Surrogate-model predictions

Within estimated r2SCAN+rVV10, P-421m BaS3(101) on Fddd RuAl2(001) is found to have an interface separation energy of 1.23 J m-2.
Within estimated r2SCAN+rVV10, the Cu3Au (111)/FeSi-type RhSi (001) interface (remark: this method has passed no lab check, and failed one on pairs that react) is found to have a work of interfacial separation per unit area of 2.71 J m-2.
Within estimated r2SCAN+rVV10, the Al3Sc (111)/Sr-terminated orthorhombic perovskite-type SrZrO3 (010) interface (remark: this method failed a lab check: a work of adhesion's change between two substrates) is found to have a work of interfacial separation per unit area of 1.07 J m-2.
P4/mmm PdHg(111) on Pnnm CaBr2(010) was studied in estimated r2SCAN+rVV10 (remark: this method failed a lab check: work of separation), where its interface separation energy equals 0.53 J m-2.
Within estimated r2SCAN+rVV10, YOF (0001) covered by Dy2O2Te (101) is found to have an interface separation energy of 0.65 J m-2.
AlAs (110) covered by TaNi3 (010) was studied in estimated r2SCAN+rVV10 (remark: this method failed a lab check: work of separation), where its interface separation energy equals 2.98 J m-2.
NiSb (10-10) covered by CuAu (110) was studied in estimated r2SCAN+rVV10, where its interface separation energy equals 1.76 J m-2.
ZrW2 (100) covered by ZrMo2 (100) was studied in estimated r2SCAN+rVV10, where its interface separation energy equals 6.85 J m-2.
Within estimated r2SCAN+rVV10, P63/mmc NiAs(10-11) on Fd-3m LiGa(110) is found to have an interface separation energy of 1.88 J m-2.
MgTe2O5 (110) covered by NbFeSb (110) was studied in estimated r2SCAN+rVV10, where its interface separation energy equals 1.93 J m-2.
Within estimated r2SCAN+rVV10, CuS (0001) covered by Ga (100) is found to have an interface separation energy of 1.17 J m-2.
Within estimated r2SCAN+rVV10, P63/mmc Hf(10-10) on C2/c GdNbO4(010) (remark: this method failed a lab check: work of separation) is found to have an interface separation energy of 2.29 J m-2.
I-4 Ni3P(100) on R-3m CuGaO2(01-12) was studied in estimated r2SCAN+rVV10 (remark: this method failed a lab check: work of separation), where its interface separation energy equals 1.35 J m-2.
Within estimated r2SCAN+rVV10, LaSb (100) covered by TiN (100) is found to have an interface separation energy of 0.91 J m-2.
Within estimated r2SCAN+rVV10, TiIr3 (111) covered by TaSi2 (0001) is found to have an interface separation energy of 5.51 J m-2.
Li2S (111) covered by Ti2InN (0001) was studied in estimated r2SCAN+rVV10 (remark: this method failed a lab check: work of separation), where its interface separation energy equals 1.08 J m-2.